Machine-learning estimates, not calculations

ML-estimated r2SCAN+rVV10 run on Au(110) (Fm-3m)/Nb3Te4(10-10) (P6_3/m) stack finished: work of separation (WoS) = 1.52 J/m2
ML-estimated r2SCAN+rVV10 run on Mo(110) (Im-3m)/Cu2ZnGeSe4(101) (I-42m) stack (remark: this method failed a lab check: work of separation) finished: work of separation (WoS) = 2.83 J/m2
ML-estimated r2SCAN+rVV10 run on La(111) coating on Sc2Si2O7(110) (remark: this method failed a lab check: a work of adhesion's change between two substrates) finished: interfacial cleavage energy = 1.25 J/m2
ML-estimated r2SCAN+rVV10 run on Pbam Y4C5(010) on I41/amd TiO2(101) (remark: this method failed a lab check: work of separation) finished: work of separation (WoS) = 2.31 J/m2
ML-estimated r2SCAN+rVV10 run on Pd(001) coating on Li-ended LiAlO2(101) (remark: this method failed a lab check: a work of adhesion's change between two substrates) finished: interfacial cleavage energy = 0.85 J/m2
ML-estimated r2SCAN+rVV10 run on F-43m GaP(110) on P42/ncm AuBr(001) finished: work of separation (WoS) = 0.18 J/m2
ML-estimated r2SCAN+rVV10 run on Ni(100) (Fm-3m)/Hf3Si2(111) (P4/mbm) stack finished: work of separation (WoS) = 4.41 J/m2
ML-estimated r2SCAN+rVV10 run on Re(0001) (P6_3/mmc)/Rh(100) (Fm-3m) stack finished: work of separation (WoS) = 5.37 J/m2
ML-estimated r2SCAN+rVV10 run on Al(111) coating on TiAl-ended Ti3AlN(111) (remark: this method has passed no lab check, and failed one on pairs that react) finished: interfacial cleavage energy = 3.16 J/m2
ML-estimated r2SCAN+rVV10 run on MoC(10-11) (P-6m2)/Ta3AlC2(0001) (P6_3/mmc) stack finished: work of separation (WoS) = 5.19 J/m2
ML-estimated r2SCAN+rVV10 run on VP(10-10) (P6_3/mmc)/ZrRh3(100) (Pm-3m) stack finished: work of separation (WoS) = 4.3 J/m2
ML-estimated r2SCAN+rVV10 run on P6/mmm YCu5(10-10) on Pnma TcP3(100) (remark: this method failed a lab check: work of separation) finished: work of separation (WoS) = 2.61 J/m2
ML-estimated r2SCAN+rVV10 run on V3S(101) (I-42m)/Mo5Ge3(100) (I4/mcm) stack finished: work of separation (WoS) = 3.19 J/m2
ML-estimated r2SCAN+rVV10 run on FePt(101) (P4/mmm)/CuRhO2(11-20) (R-3m) stack (remark: this method failed a lab check: work of separation) finished: work of separation (WoS) = 2.39 J/m2
ML-estimated r2SCAN+rVV10 run on Cr3C2(100) (Pnma)/GeS(100) (Pnma) stack (remark: this method failed a lab check: work of separation) finished: work of separation (WoS) = 2.57 J/m2
ML-estimated r2SCAN+rVV10 run on Hf3Ge2(110) (P4/mbm)/ScPd3(100) (Pm-3m) stack finished: work of separation (WoS) = 3.95 J/m2